Estimated by a model fitted to DFT

Within surrogate HSE06, the Sn(Hf)–As(O) center in monoclinic HfO₂ is found to have an E_bind (isolated defects minus complex) for neutral defects of 0.63 eV.

Diffusion of silicon-site sulfur via silicon vacancies in 3C-SiC (-2 charge state) was studied in ML-r²SCAN, where its migration barrier equals 4.45 eV.

Cu on Ga's site next to interstitial F in wurtzite GaN (P63mc) was studied in surrogate HSE06, where its E_bind (isolated defects minus complex) for Fermi energy at mid-gap equals 0.07 eV.

Within estimated HSE06, the Si(Al)–Li(Al) center in corundum (Al₂O₃) (remark: shallow levels aren't counted) is found to have a (+2/+1) thermodynamic transition level above the valence band edge of 0.41 eV.

Within estimated HSE06, the Cuᵢ–Zr(La) center in hexagonal La₂O₃ (P3̄m1) (remark: shallow levels aren't counted) is found to have a (+3/+2) thermodynamic transition level above the valence band edge of 1.84 eV.

The complex formed by a C-for-N substitution and a Zn-for-B substitution in c-BN was studied in ML-predicted HSE06 (remark: shallow levels aren't counted), where its acceptor ionization energy (0/-1) equals 1.68 eV.

Within ML-estimated HSE06, the Cᵢ–P(Sb) center in GaSb-I is found to have an E_bind (isolated defects minus complex) for P(Sb) (q = 0) + Cᵢ (q = 0) ⇌ (P(Sb)–Cᵢ) (q = 0) of 0.86 eV.

Within ML-HSE06, the N(O)–La(Zn) center in monoclinic InGaZnO₄ (indium gallium zinc oxide) (P2/m) (ordered mixed crystal) is found to have an E_bind (isolated defects minus complex) for La(Zn) (q = +1) + N(O) (q = -1) ⇌ (La(Zn)–N(O)) (q = 0) of 0.53 eV.

Mnᵢ migration in bixbyite Y₂O₃ (+1 charge state) was studied in surrogate r²SCAN, where its migration barrier equals 0.78 eV.

The Si(Hf)–K(Hf) center in monoclinic ordered Hf₀.₅Zr₀.₅O₂ (Pc) (ordered mixed crystal) was studied in surrogate HSE06 (remark: shallow levels aren't counted), where its (-1/-3) thermodynamic transition level above the valence band edge equals 2.03 eV.

Within ML-HSE06, the Br(O)–Al(Ga) center in β-Ga₂O₃ is found to have an E_bind (isolated defects minus complex) for Fermi energy at the conduction band edge of -0.06 eV.

The P(O)–Ca(Zr) center in monoclinic ZrO₂ (P2₁/c) was studied in ML-HSE06, where its E_bind (isolated defects minus complex) for Ca(Zr) (q = -2) + P(O) (q = +1) ⇌ (Ca(Zr)–P(O)) (q = -1) equals 0.9 eV.

The Liᵢ–Coᵢ center in c-Si was studied in ML-HSE06, where its E_bind (isolated defects minus complex) for Coᵢ (q = 0) + Liᵢ (q = +1) ⇌ (Coᵢ–Liᵢ) (q = +1) equals 0.13 eV.

The Kᵢ–Fᵢ center in zinc-blende AlAs was studied in ML-HSE06, where its E_bind (isolated defects minus complex) for Fᵢ (q = -1) + Kᵢ (q = +1) ⇌ (Fᵢ–Kᵢ) (q = 0) equals 0.67 eV.

Within ML-predicted HSE06, Ga on Si's site next to In on Si's site in Si2N2O (Cmc21) is found to have an E_bind (isolated defects minus complex) for neutral defects of 0.39 eV.

Diffusion of gallium-site nickel via gallium vacancies in zinc-blende GaP (neutral) was studied in ML-estimated r²SCAN, where its migration barrier equals 2.44 eV.

The Niᵢ–Na(Cu) center in cuprite (Cu₂O) was studied in surrogate HSE06, where its E_bind (isolated defects minus complex) for neutral defects equals 0.2 eV.

Within estimated HSE06, diffusion of zinc-site tungsten via zinc vacancies in zinc-blende ZnS (+2 charge state) is found to have a migration barrier of 2.05 eV.